Surrogate-model predictions

Within ML-r²SCAN+rVV10, a CsCl-type NdCd(100)/Heusler Co2FeSi(100) junction is found to have a work of separation per unit area of 3.87 J/m2.
Within ML-r²SCAN+rVV10, P63/mmc Zr3Al3C5(0001) on R-3m Sb(0001) is found to have a work of separation per unit area of 1.34 J/m2.
a tetragonal molybdenum disilicide (001)/orthorhombic calcium sulfate (010) junction was studied in ML-r²SCAN+rVV10 (remark: this method failed a lab check: work of separation), where its work of separation per unit area equals 0.47 J/m2.
Within ML-r²SCAN+rVV10, an orthorhombic AlGaN2(100) [wurtzite (11-20)]/rhombohedral barium hexafluorostannate (10-10) junction is found to have a work of separation per unit area of 1.87 J/m2.
Within ML-r²SCAN+rVV10, a bcc niobium(110)/monoclinic molybdenum dioxide (100) junction is found to have a work of separation per unit area of 3.16 J/m2.
a tetragonal Ir3Si(110)/tetragonal barium peroxide (001) junction was studied in ML-r²SCAN+rVV10 (remark: this method failed a lab check: work of separation), where its work of separation per unit area equals 2.31 J/m2.
lanthanum(001) in contact with rutile-structured magnesium fluoride (101) was studied in ML-r²SCAN+rVV10 (remark: this method failed a lab check: a work of adhesion's change between two substrates), where its interface separation energy equals 0.71 J/m2.
a hexagonal thallium indium disulfide (0001)/hexagonal ScAl3C3(0001) junction was studied in ML-r²SCAN+rVV10, where its work of separation per unit area equals 1.53 J/m2.
Within ML-r²SCAN+rVV10, Pm-3m PrCd(110) on P21/m HfSe3(001) (remark: this method failed a lab check: work of separation) is found to have a work of separation per unit area of 1.95 J/m2.
Within ML-r²SCAN+rVV10, Fm-3m CaS(100) on I-42d CuInS2(110) is found to have a work of separation per unit area of 0.44 J/m2.
a marcasite-type nickel diantimonide (010)/tetragonal niobium arsenide (103) junction was studied in ML-r²SCAN+rVV10, where its work of separation per unit area equals 1.27 J/m2.
P63/mmc Re(10-10) on Fm-3m Ag(110) was studied in ML-r²SCAN+rVV10, where its work of separation per unit area equals 2.99 J/m2.